Surrogate-model predictions

Within ML-r2SCAN+rVV10, BaPdS$_2$(110) [Cmcm] on an iron diselenide (001) [Pnnm] substrate is found to have a work of separation of 0.71 J/m².

YbPd(110) [Pm-3m] on a CaMg$_2$Sb$_2$(10-11) [P-3m1] substrate was studied in ML-r2SCAN+rVV10 (remark: this method failed a lab check: work of separation), where its work of separation equals 1.1 J/m².